* MgTi8O6(10-1) surface in #10: an ML model of the study of adsorption in HSE06+D4 (starting from r²SCAN's structures) HSE06-D4 adsorption energy of CO -3.28 eV
* glassy Zr0.83Y0.17O0.77N0.77: ML-r²SCAN+rVV10 (remark: a learned potential made the glass) per-atom formation energy -2.65 eV/atom
* Ti3LaO in #62: ML-DFT-r2SCAN G 49 GPa
* glassy Se71Sb20As5Ge4: an ML model of a learned potential mass density (ρ) 4.77 g/cm^3
* HgCrGaSe2S2(011) surface in #5: ML-DFT-r2SCAN surface energy per unit area 0.42 J/m²
* Cs5Au5HgBi4 in #12, temperature: 300: ML-DFT-r2SCAN lattice contribution to the thermal conductivity at 300 K (directional average, single isotope per element, r2SCAN + BTE) 0.240 W/(m·K)
* La3AsO3 in #12: ML-DFT-r2SCAN predicted E_gap 1.30 eV
* glassy H30Hf70 (2.341 g/cm3): ML-r²SCAN+rVV10 (remark: a learned potential made the glass) per-atom formation energy -0.15 eV/atom
* SiGe (Ge fraction 0.84375)/SiGe (Ge fraction 0.28125) heterojunction, coherently strained to (001)-oriented Si0.4375Ge0.5625: ML-HSE06+SOC (remark: this method failed a lab check) CBO (Si0.71875Ge0.28125 − Si0.15625Ge0.84375) -0.44 eV
* glassy As44Se39Nb14P3: ML-r²SCAN with HSE06's shift (remark: a learned potential made the glass; this method failed a lab check) predicted Tauc bandgap E_g 1.28 eV
* glassy Te57Ga27Sb16: an ML model of a learned potential mass density (ρ) 5.41 g/cm^3
* Pm-3m TmTl(110) on I4/mmm La2O2S(103): ML-r²SCAN+rVV10 (remark: this method failed a lab check) separation work 1.25 J/m²
* Al2O3 with an Os3Nb metal gate: ML-DFT-r2SCAN (remark: a learned potential made the glass) unrelaxed interfacial separation energy per unit area 2.32 J/m²
* MnGa2Se2S2 in #1, (Mn_Se + Se_Mn) defect complex, charge: 0: ML-DFT-r2SCAN energy cost of swapping two nearby atoms 4.23 eV
* In6WO12 in R-3: ML-DFT-r2SCAN α_V/3 at 300 K 7.6 ppm/°C
* Pb3(PO4)2 in C2/c, (100) surface: ML-r²SCAN+rVV10 IP 5.83 eV
* Hg2Ti3O8(110) surface in #12, from the bulk band edges: ML-DFT-HSE06 IP 7.39 eV
* amorphous V18Nb67S15: ML-DFT-r2SCAN (remark: a learned potential made the glass) zero-frequency dielectric constant 18.4
* Ba2Sr3CaPd9 in C2/m: ML-DFT-r2SCAN plasma frequency 2.10 eV
* Sb16S17 in #1: ML-DFT-r2SCAN r2SCAN electronic dielectric constant 10.6
* InTe (indium(II) telluride) in #160, Te-site F (FTe), at the allowed chemical potentials that minimize its formation energy: ML-r²SCAN+rVV10 with HSE06 band edges (remark: further charges may be stable) E_form (E_F at midgap) 1.33 eV
* TeSeO5 in P-1: ML-DFT-r2SCAN electron effective mass 0.99 mₑ
* ZnCd2Si3Se4S5 in #81: ML-DFT-r2SCAN static k value 8.5
* ZnPbS2 in #186: ML-r²SCANh clamped-ion dielectric permittivity ε(∞) 7.41
* Tl4SrU3O12 in #229: ML-DFT-r2SCAN K_0 100 GPa
* Y4N2Te3 in #12: ML-r²SCAN, without spin-orbit coupling, averaged at 300 K, over all directions average hole effective mass 0.46 mₑ
* Y2ZrMoO8 in I-4: ML-DFT-r2SCAN static k value 21.8
* Fe2Re3Si45Ni21Pd7 in #38, neutral Ni vacancy defect (VNi), μ_Ni at the Ni-rich limit: ML-DFT-r2SCAN energy of formation 1.23 eV
* AgRuO(PO4) in #15: ML-r²SCAN+rVV10 effective hole mass 2.06 mₑ
* MgMnO3 in Pnma: ML-r²SCAN+U effective hole mass 3.02 mₑ
* HoRh(110) (Pm-3m) contact on GaSe(0001) (P-6m2): ML-r²SCAN+rVV10 with HSE06 band edges (remark: this method failed a lab check; 4f levels left out) n-type barrier height 0.42 eV
* TmZr3Cd9Au15(113) surface in #69: ML-DFT-r2SCAN r2SCAN-calculated sulfur adsorption energy ΔE_S -2.04 eV